Estimates for ideal, clean interfaces

Compound & Theory & Separation work [J/m^2] \\
\hline
Fe(111)/Zr(0001) interface & estimated r2SCAN+rVV10 & 4.5 \\